Approximate values from a learned model.

With ML-r²SCAN+rVV10 with HSE06 band edges, we obtain for a zirconium atom occupying a tungsten lattice site (Zr_W) in ordered W0.5Mo0.5TeSe [P-6m2] (at the chemical potential limit most favorable to the defect) (remark: further charges may be stable) an energy of formation for net charge 0 with the electron chemical potential at the VBM of 0.72 eV.

With ML-r²SCAN with HSE06 band edges, we obtain for a lanthanum atom occupying a mercury lattice site (La_Hg) in ordered Mg0.5Hg0.25Zn0.25S [I-42m] (at the chemical potential limit most favorable to the defect) (remark: further charges may be stable) an energy of formation for net charge 0 with the electron chemical potential at the VBM of 2.60 eV.

Calculations on an aluminum atom occupying a magnesium lattice site (Al_Mg) in ordered Mg0.5Hg0.5SiP2 [I-4] (at the chemical potential limit most favorable to the defect) with ML-r²SCAN with HSE06 band edges (remark: further charges may be stable) yield an energy of formation for net charge 0 with the electron chemical potential at the VBM of 1.24 eV.

With ML-r²SCAN with HSE06 band edges, we obtain for an aluminum atom occupying a zirconium lattice site (Al_Zr) in ordered Hf0.75Zr0.25O2 [P-1] (at the chemical potential limit most favorable to the defect) (remark: further charges may be stable) an energy of formation for net charge 0 with the electron chemical potential at the VBM of 2.69 eV.

Calculations on Sn on Bi's site in Zr2Pt2GaBi [I-42d] (in the growth that favours it most) with ML-r²SCAN with HSE06 band edges (remark: further charges may be stable) yield an energy of formation for net charge 0 with the electron chemical potential at the VBM of 0.49 eV.

With ML-r²SCAN with HSE06 band edges, we obtain for a carbon atom occupying a bismuth lattice site (C_Bi) in Ca3BiN [Pm-3m] (at the chemical potential limit most favorable to the defect) (remark: further charges may be stable) an energy of formation for net charge 0 with the electron chemical potential at the VBM of 3.35 eV.

Calculations on a cobalt atom occupying a zirconium lattice site (Co_Zr) in Zn4ZrN4 [P-1] (at the chemical potential limit most favorable to the defect) with ML-r²SCAN with HSE06 band edges (remark: further charges may be stable) yield an energy of formation for net charge 0 with the electron chemical potential at the VBM of 2.15 eV.

Calculations on a carbon atom occupying a germanium lattice site (C_Ge) in ordered Ge0.3125Si0.6875 [P1] (at the chemical potential limit most favorable to the defect) with ML-r²SCAN with HSE06 band edges (remark: further charges may be stable) yield an energy of formation for net charge 0 with the electron chemical potential at the VBM of 2.18 eV.